According to ML-r²SCAN+rVV10, amorphous 59GeO2-30WO3-11ZnO (mol%) (remark: a learned potential made the glass) has a Young's modulus of 41.5 GPa.